# Learned estimates of DFT results for materials that may not exist

| compound | space group | system | method | IP [eV] |
|---|---|---|---|---|
| Sr2Ge3O8 | R-3m | (0001) surface plane | ML-r2SCAN | 2.72 |
| CdInAlO4 | Cmcm | (221) surface | ML-r2SCAN | 6.40 |
| C17H11IN6 | Cc | (010) surface plane | ML-r²SCAN+rVV10 | 5.52 |
| VAuK2Se4 | Fddd | (001) surface plane | ML-r²SCAN+rVV10 | 4.51 |